crystal  space group  functional  imaginary dielectric function ε2 (interband only) at 2 eV
Mg2Al2Zn3  P-1  ML-r2SCAN  29.8
HfTa2NbC4  P2/m  ML-r2SCAN  7.5
Co15IrBP15  Cm  ML-r2SCAN  20.0
Sr2AgRu3In4  P-4m2  ML-r2SCAN  16.0
Y29SnC4  R-3m  ML-r2SCAN  15.3
Ti4InZnN2  P-6m2  ML-r2SCAN  20.6
Sr3Fe2Si3  Cmcm  ML-r2SCAN  12.9
Ta16B15  Cmm2  ML-r2SCAN  21.0
Ca2CuAsP  P2_1/m  ML-r2SCAN  5.17
HfTiCoSn  P4mm  ML-r2SCAN  21.2
In6CoSn15Pd21Au3  P3m1  ML-r2SCAN  16.7
Ag5AuSe4  C2/m  ML-r2SCAN  9.2
SrPSn5  P4/mmm  ML-r2SCAN  26.2
La2NiAu4Al3  P-4m2  ML-r2SCAN  15.4
Sr2NiGa3C4  P-4m2  ML-r2SCAN  9.2
La3ZnAl2  P4/mmm  ML-r2SCAN  24.1
Sc8In2Sb  C2/m  ML-r2SCAN  16.6
HfMo5Ga6  Immm  ML-r2SCAN  21.2
Y2SnSe  I4_1/amd  ML-r2SCAN  11.4
Ca8Ti4CrRh3O24  P2_1/c  ML-r2SCAN  2.03
Hf3InCN  P-3m1  ML-r2SCAN  21.4
BaCa3Zn4  P4/mmm  ML-r2SCAN  10.6
Ti3Cr3Co3B4P4  Amm2  ML-r2SCAN  23.6
Nb8W  I4/mmm  ML-r2SCAN  20.9
Y21Co6SbAuS7  P-62m  ML-r2SCAN  14.1
CaMnCuGe2  I-4m2  ML-r2SCAN  16.0
LaSc3TaTi8Nb3  Pm-3m  ML-r2SCAN  17.3
Pd4Pt5Ag2  C2/m  ML-r2SCAN  19.6
ScV2Mo2  R-3m  ML-r2SCAN  29.3
Ir3ZnIn2  P4/mmm  ML-r2SCAN  17.0
Ce18PuFe2O36  P1  ML-r2SCAN  0.516
YP6Zn6  Immm  ML-r2SCAN  4.64